Machine-learning estimates for real and hypothetical materials (not first-principles results):

Compound, Space group, System, Theory, Remark, Result
LiYS2, C2/m, -, ML-DFT-HSE06, -, electronic permittivity 5.06
amorphous Ge27Si12S61, -, -, ML-r2SCAN+D3, a learned potential made the glass, formation energy -0.39 eV/atom
amorphous Sn50Zn40In10 oxide, -, -, ML-DFT-r2SCAN, a learned potential made the glass, static dielectric constant 14.8
amorphous Ni40Fe20B37C3, -, -, ML-DFT-r2SCAN, a learned potential made the glass, formation energy -0.06 eV/atom
Co3In3P4, Pm, (10-1) surface, ML-r2SCAN+rVV10, -, surface energy 1.00 J/m2
α-FeSi2 on ZnO(0001), -, -, ML-r2SCAN with HSE06 band edges, this method failed a lab check, electron barrier -0.61 eV
"(V,Nb)Ox-inserted amorphous SiO2/HfO2 (inserted cations: 50% V, 50% Nb)", -, -, ML-DFT-r2SCAN, a learned potential made the glass; this method failed a lab check; the HfO2 is largely crystalline, threshold shift -0.266 V
amorphous Si87Ru13 oxynitride with 40% N, -, -, ML-DFT-r2SCAN, a learned potential made the glass, formation energy -1.98 eV/atom
Rb8AgBi5(100) surface, I-4, from the bulk band edges, ML-DFT-HSE06, -, ionization potential 2.55 eV
TbZn(110)/Cu3NbS4(110) contact, -, -, ML-r2SCAN+rVV10 with HSE06 band edges, this method failed a lab check; 4f levels left out, electron barrier 0.61 eV
Pd(111)/RuB2(210), -, -, ML-r2SCAN+rVV10, this method failed a lab check, work of separation 3.77 J/m²
BaLa2In6Pd8O3, Amm2, -, ML-DFT-r2SCAN, -, plasma frequency 3.08 eV